crystal  symmetry  system  theory  remark  result
IrOsTi3(110)  I4mm, #107  -  an ML model of the study of adsorption in HSE06+D4 (starting from r2SCAN+rVV10's structures)  -  energy of adsorption of CO from the D4-corrected HSE06 hybrid functional -3.04 eV
Ru3Fe12Cd10Al3O40  P4/mmm, #123  -  ML-hybrid DFT (HSE06)  -  estimated energy gap 1.85 eV
ZrAcSbO6  P-31c, #163  oxygen vacancy defect, in the growth that favours it most  ML-r2SCAN with HSE06 band edges  further charges may be stable  formation energy with the Fermi level at midgap 1.55 eV
Pt2PdMnO6  Cmmm, #65  palladium on the manganese site  ML-r2SCAN with HSE06 band edges  further charges may be stable  (0/-1) acceptor level above the valence band 1.29 eV
Sn2CdBeP4  I-4, #82  -  ML-r2SCANh  without LO-TO splitting  ω_max(Γ) 513 cm-1
Zn8TeSe7  F-43m  Co on Zn's site  ML-r2SCAN with HSE06 band edges  further charges may be stable  (0/-1) acceptor level above the valence band 2.03 eV
Ca5P3O12F  P6_3/m, #176  -  ML-hybrid DFT (HSE06)  -  optical permittivity ε_opt 2.66
Al7In8GaN16  R-3  temperature: 300  ML-r2SCAN+rVV10  -  directionally averaged lattice thermal conductivity κ_l at 300 K for a monoisotopic composition (Peierls–Boltzmann equation, r2SCAN) 27.1 W m⁻¹ K⁻¹
junction between MgSe0.25Te0.75 and Zn0.5Cd0.5Se, pseudomorphic on Zn0.25Cd0.75Se(001)  -  -  ML-HSE06+SOC  this method failed a lab check  ΔE_v (MgSe0.25Te0.75 relative to Zn0.5Cd0.5Se) 0.24 eV
Y2C on diamond(001)  -  -  ML-r2SCAN with HSE06 band edges  this method failed a lab check  n-type SBH 4.22 eV
film of OsTa on Al2O3, with 2 O/nm² at the interface  -  -  ML-DFT (r2SCAN)  a learned potential made the glass  unrelaxed work of adhesion 2.83 J m⁻²
Cs6Tl3Bi14AsF54  P1  -  ML-DFT (r2SCAN)  -  CBM effective mass 3.4 m_e
Ni3CaSr  P-3m1, #164  -  ML-DFT (r2SCAN)  -  plasma frequency 3.15 eV
orthorhombic Mg2SiO4(100) covered by orthorhombic V6Si5(110)  -  -  ML-r2SCAN+rVV10  this method failed a lab check  work of separation (WoS) 1.11 J m⁻²
SnSbTeH2  P2_1/m, #11  -  ML-r2SCAN+rVV10  -  plasma frequency 2.99 eV
SiO2(100) (I-42d) covered by hexagonal Ti3Al(10-10), fit 2  -  -  ML-r2SCAN+rVV10  this method failed a lab check  work of separation (WoS) 3.03 J m⁻²